# A fitted model's guesses for possibly hypothetical materials (not first-principles results)

## largely disordered Pt₃La/ZrO₂ interface, with 7 O/nm² at the interface
ML-DFT (r2SCAN) results
remark: a learned potential made the glass; this method failed a lab check
effective work function: 4.96 eV

## TlCl (110) on BaMoO₃ (100)
ML-r2SCAN+rVV10 results
remark: this method failed a lab check
work of separation: 0.99 J/m²

## rhombohedral La₃Bi₅O₁₂ (lanthanum bismuth oxide) (space group R3̄, no. 148)
ML-DFT (r2SCAN) results
bulk modulus: 58 GPa

## amorphous SiYTaOxNy (Si:Y:Ta = 58:29:13, O:N = 74:26)
ML-DFT (r2SCAN) results
remark: a learned potential made the glass
estimated gap with tail states: 3.11 eV

## Cu host with Tl solute at T = 500 K
ML-DFT (r2SCAN) results
free energy of segregation to grain boundaries: -0.75 eV

## BaAu2F12 (space group P-4m2)
ML-hybrid DFT (HSE06) results
electronic permittivity: 2.39

## orthorhombic AgBaSScSe₂ (space group Cmcm, no. 63), temperature: 300 K
ML-DFT (r2SCAN) results
isotopically pure lattice thermal conductivity: 1.76 W/(m K)

## amorphous K77B18La5 oxide
ML-r2SCAN with HSE06's shift results
remark: a learned potential made the glass; this method failed a lab check
estimated Tauc gap: 3.61 eV